{"compound": "Sr₄B₅AlO₁₂Te", "space_group": "I4̄, No. 82", "method": "ML-r2SCAN", "elastic modulus [GPa]": 113}
{"compound": "Na7AsS2", "space_group": "Imm2", "method": "ML-r2SCAN+rVV10", "elastic modulus [GPa]": 38}
{"compound": "BiGeI₄", "space_group": "P2/m, No. 10", "method": "ML-r2SCAN+rVV10", "elastic modulus [GPa]": 19}
{"compound": "HfTi₃₆P₁₇N₁₈", "space_group": "P6̄m2, No. 187", "method": "ML-PBEsol", "elastic modulus [GPa]": 329}